Neural-network predictions for materials that may not exist.

When Pnma Ba3GeO (010) on top of Cmcm InVO4 (011) is calculated with ML-r2SCAN+rVV10 with HSE06 band edges, the ΔEv (Ba3GeO relative to InVO4) is 3.97 eV.

We ran ML-r2SCAN+rVV10 with HSE06 band edges on Pnma Cs2S (100) on top of Fd-3m Si (111), fit 2 and found that its ΔEv (Cs2S relative to Si) is -0.15 eV.

We ran ML-r2SCAN+rVV10 with HSE06 band edges on F-43m CdS (110) on top of F-43m AlSb (110) and found that its ΔEv (CdS relative to AlSb) is -1.68 eV.

When C2/c LaNbO4(010) on Fdd2 Ag2O3(010) is calculated with ML-r2SCAN+rVV10 with HSE06 band edges, the ΔEv (LaNbO4 relative to Ag2O3) is -0.43 eV.

When Fm-3m CaF2 (110) on top of R-3m NaErS2 (10-14) is calculated with ML-r2SCAN+rVV10 with HSE06 band edges (remark: 4f levels left out), the ΔEv (CaF2 relative to NaErS2) is -4.76 eV.

When Fm-3m K2Se(110) on Imma Zn2SnO4(100) [spinel (110)], fit 2 is calculated with ML-r2SCAN+rVV10 with HSE06 band edges, the ΔEv (K2Se relative to Zn2SnO4) is 1.19 eV.

We ran ML-r2SCAN+rVV10 with HSE06 band edges on R-3m TlErS2 (0001) on top of R-3m RbHoSe2 (0001) (remark: 4f levels left out) and found that its ΔEv (TlErS2 relative to RbHoSe2) is 0.69 eV.

When Cmme Pb2OClF (001) on top of Fd-3m Ge (111) is calculated with ML-r2SCAN+rVV10 with HSE06 band edges, the ΔEv (Pb2OClF relative to Ge) is -2.76 eV.